Estimates, from a fitted model

Columns: ML-estimated enthalpy of formation [eV/atom]; ML-estimated thermal expansion coefficient [10⁻⁶ K⁻¹]
LiCdN: -0.21 15.6
Zn<sub>3</sub>S<sub>4</sub>: -0.79 12.0
Ni5Sb3: -0.28 14.3
ZrCl<sub>2.93</sub>F<sub>0.3</sub>: -2.15 25.0
NbAl<sub>1.66</sub>Cu<sub>0.34</sub>: -0.44 9.9
K5Sb4F17: -2.69 31.5
LiH<sub>2</sub>SBr: -0.83 32.6
Ca4SbNO: -1.78 14.3
K<sub>5</sub>Al<sub>3</sub>F<sub>14</sub>: -3.60 26.7
Gd<sub>5</sub>Rh<sub>3</sub>: -0.65 12.2
Cr<sub>3</sub>Ag<sub>10</sub>Te<sub>2</sub>O<sub>18</sub>: -1.01 14.6
NaBe<sub>2</sub>AlO<sub>3</sub>Br<sub>2</sub>: -2.60 17.1
Sc<sub>4</sub>Ge: -0.57 11.5
Al<sub>1.4</sub>Ga<sub>0.6</sub>O<sub>3</sub>: -3.11 6.7
YbNi: -0.34 16.7
SrTiCl<sub>6</sub>: -2.14 22.1
Tl<sub>6</sub>Ag<sub>10</sub>Bi<sub>2</sub>S<sub>3</sub>O<sub>20</sub>: -0.93 18.9
CaCI<sub>2</sub>O<sub>7</sub>: -1.25 24.1
Ni<sub>2</sub>Sn: -0.23 14.5
Li<sub>4</sub>Cu<sub>9</sub>Te<sub>3</sub>Ir<sub>2</sub>O<sub>24</sub>: -1.18 12.3
Ag<sub>8</sub>ZrSe<sub>6</sub>: -0.40 17.5
K<sub>2</sub>LiI<sub>3</sub>: -1.60 44.7
Gd<sub>2</sub>TeS<sub>6</sub>: -1.33 13.7
PrZn<sub>13</sub>: -0.21 19.7